In0.75Ga0.25As0.5625P0.4375/In0.125Ga0.875As0.5625Sb0.4375 heterojunction (substrate: AlAs(001)) by ML-HSE06+SOC (remark: this method failed a lab check) => conduction band discontinuity ΔE_c (positive if higher in In0.125Ga0.875As0.5625Sb0.4375) 0.4 eV
In0.8125Ga0.1875As0.0625P0.9375/In0.8125Al0.1875As on GaAs(001) by ML-HSE06+SOC (remark: this method failed a lab check) => conduction band discontinuity ΔE_c (positive if higher in In0.8125Al0.1875As) -0.2 eV
Si0.09375Ge0.90625/Si0.4375Ge0.5625 on Ge(110) by ML-HSE06+SOC (remark: this method failed a lab check) => conduction band discontinuity ΔE_c (positive if higher in Si0.4375Ge0.5625) -0.1 eV
AlAs0.0625P0.9375/AlAs0.9375Sb0.0625 on GaP(110) by ML-HSE06+SOC (remark: this method failed a lab check) => conduction band discontinuity ΔE_c (positive if higher in AlAs0.9375Sb0.0625) -0.1 eV
In0.3125Ga0.6875As0.3125Sb0.6875/InxAl1−xAs (x = 0.8125) heterojunction (substrate: Al0.0625Ga0.9375As(001)) by ML-HSE06+SOC (remark: this method failed a lab check) => conduction band discontinuity ΔE_c (positive if higher in In0.8125Al0.1875As) -0.3 eV
In0.5625Al0.4375As0.875Sb0.125/In0.4375Al0.5625P0.625Sb0.375 heterojunction (substrate: GaSb(001)) by ML-HSE06+SOC (remark: this method failed a lab check) => conduction band discontinuity ΔE_c (positive if higher in In0.4375Al0.5625P0.625Sb0.375) 0.5 eV
AlP0.1875Sb0.8125/CdTe on GaSb(001) by ML-HSE06+SOC (remark: this method failed a lab check) => conduction band discontinuity ΔE_c (positive if higher in CdTe) -0.2 eV
Si1−xGex (x = 0.1875)/InxAl1−xAs (x = 0.25) heterojunction (substrate: Ge(001)) by ML-HSE06+SOC (remark: this method failed a lab check) => conduction band discontinuity ΔE_c (positive if higher in In0.25Al0.75As) 0.7 eV
Zn0.9375Mg0.0625S0.6875Te0.3125/Si1−xGex (x = 0.46875) heterojunction (substrate: GaAs(001)) by ML-HSE06+SOC (remark: this method failed a lab check) => conduction band discontinuity ΔE_c (positive if higher in Si0.53125Ge0.46875) -0.3 eV
InxGa1−xAs (x = 0.25)/In0.4375Al0.25Ga0.3125P heterojunction (substrate: InP(001)) by ML-HSE06+SOC (remark: this method failed a lab check) => conduction band discontinuity ΔE_c (positive if higher in In0.4375Al0.25Ga0.3125P) 0.6 eV
CdS1−xSex (x = 0.875)/InxGa1−xAs (x = 0.9375) heterojunction (substrate: InP(001)) by ML-HSE06+SOC (remark: this method failed a lab check) => conduction band discontinuity ΔE_c (positive if higher in In0.9375Ga0.0625As) -0.2 eV
Al0.6875Ga0.3125As0.5P0.5/Al0.125Ga0.875P on AlAs0.75P0.25(001) by ML-HSE06+SOC (remark: this method failed a lab check) => conduction band discontinuity ΔE_c (positive if higher in Al0.125Ga0.875P) 0.0 eV
InAs0.875Sb0.125/In0.8125Al0.1875Sb on GaSb(110) by ML-HSE06+SOC (remark: this method failed a lab check) => conduction band discontinuity ΔE_c (positive if higher in In0.8125Al0.1875Sb) 1.0 eV
Ge/AlSb heterojunction (substrate: In0.4375Al0.5625As(001)) by ML-HSE06+SOC (remark: this method failed a lab check) => conduction band discontinuity ΔE_c (positive if higher in AlSb) 0.5 eV
InxAl1−xSb (x = 0.8125)/InxGa1−xSb (x = 0.875) heterojunction (substrate: In0.375Al0.625Sb(110)) by ML-HSE06+SOC (remark: this method failed a lab check) => conduction band discontinuity ΔE_c (positive if higher in In0.875Ga0.125Sb) -0.3 eV
Al0.9375Ga0.0625As0.3125Sb0.6875/AlAs heterojunction (substrate: GaSb(001)) by ML-HSE06+SOC (remark: this method failed a lab check) => conduction band discontinuity ΔE_c (positive if higher in AlAs) -0.4 eV
In0.75Ga0.25As0.6875P0.3125/In0.1875Al0.75Ga0.0625As heterojunction (substrate: GaAs(001)) by ML-HSE06+SOC (remark: this method failed a lab check) => conduction band discontinuity ΔE_c (positive if higher in In0.1875Al0.75Ga0.0625As) 0.6 eV
In0.6875Al0.3125As0.3125P0.6875/InxGa1−xP (x = 0.6875) heterojunction (substrate: InP(001)) by ML-HSE06+SOC (remark: this method failed a lab check) => conduction band discontinuity ΔE_c (positive if higher in In0.6875Ga0.3125P) -0.2 eV
GaAs1−xPx (x = 0.0625)/In0.25Ga0.75As0.6875P0.3125 heterojunction (substrate: GaAs0.875P0.125(110)) by ML-HSE06+SOC (remark: this method failed a lab check) => conduction band discontinuity ΔE_c (positive if higher in In0.25Ga0.75As0.6875P0.3125) -0.1 eV
InxGa1−xSb (x = 0.1875)/AlAs1−xSbx (x = 0.5625) heterojunction (substrate: In0.375Al0.625As(001)) by ML-HSE06+SOC (remark: this method failed a lab check) => conduction band discontinuity ΔE_c (positive if higher in AlAs0.4375Sb0.5625) 0.1 eV
InxGa1−xAs (x = 0.8125)/GaAs heterojunction (substrate: GaSb(110)) by ML-HSE06+SOC (remark: this method failed a lab check) => conduction band discontinuity ΔE_c (positive if higher in GaAs) 0.0 eV
GaAs1−xPx (x = 0.9375)/InxAl1−xP (x = 0.25) heterojunction (substrate: AlP(001)) by ML-HSE06+SOC (remark: this method failed a lab check) => conduction band discontinuity ΔE_c (positive if higher in In0.25Al0.75P) -0.4 eV
InAs0.75P0.25/AlAs0.125Sb0.875 on InP(001) by ML-HSE06+SOC (remark: this method failed a lab check) => conduction band discontinuity ΔE_c (positive if higher in AlAs0.125Sb0.875) 0.9 eV
GaAs1−xSbx (x = 0.5625)/Hg0.125Zn0.25Cd0.3125Mg0.3125Se heterojunction (substrate: In0.75Ga0.25As(001)) by ML-HSE06+SOC (remark: this method failed a lab check) => conduction band discontinuity ΔE_c (positive if higher in Hg0.125Zn0.25Cd0.3125Mg0.3125Se) -0.1 eV
InAs1−xSbx (x = 0.25)/In0.125Al0.875As0.9375Sb0.0625 heterojunction (substrate: GaP(001)) by ML-HSE06+SOC (remark: this method failed a lab check) => conduction band discontinuity ΔE_c (positive if higher in In0.125Al0.875As0.9375Sb0.0625) 0.6 eV
In0.8125Ga0.1875As0.375P0.625/Al0.75Ga0.25As on GaAs(110) by ML-HSE06+SOC (remark: this method failed a lab check) => conduction band discontinuity ΔE_c (positive if higher in Al0.75Ga0.25As) 0.5 eV
AlxGa1−xAs (x = 0.125)/In0.25Al0.75As0.125P0.875 heterojunction (substrate: GaAs(110)) by ML-HSE06+SOC (remark: this method failed a lab check) => conduction band discontinuity ΔE_c (positive if higher in In0.25Al0.75As0.125P0.875) 0.0 eV
AlAs/AlAs1−xPx (x = 0.0625) heterojunction (substrate: GaAs(110)) by ML-HSE06+SOC (remark: this method failed a lab check) => conduction band discontinuity ΔE_c (positive if higher in AlAs0.9375P0.0625) 0.0 eV
In0.25Al0.375Ga0.375As/InxAl1−xP (x = 0.5625) heterojunction (substrate: GaAs(001)) by ML-HSE06+SOC (remark: this method failed a lab check) => conduction band discontinuity ΔE_c (positive if higher in In0.5625Al0.4375P) 0.1 eV
AlAs0.25P0.75/ZnSe0.625Te0.375 on GaAs(001) by ML-HSE06+SOC (remark: this method failed a lab check) => conduction band discontinuity ΔE_c (positive if higher in ZnSe0.625Te0.375) 0.4 eV
In0.0625Al0.9375As/GaAs0.125P0.875 on GaAs(001) by ML-HSE06+SOC (remark: this method failed a lab check) => conduction band discontinuity ΔE_c (positive if higher in GaAs0.125P0.875) 0.0 eV
AlAs/GaAs1−xPx (x = 0.4375) heterojunction (substrate: Si0.25Ge0.75(001)) by ML-HSE06+SOC (remark: this method failed a lab check) => conduction band discontinuity ΔE_c (positive if higher in GaAs0.5625P0.4375) 0.2 eV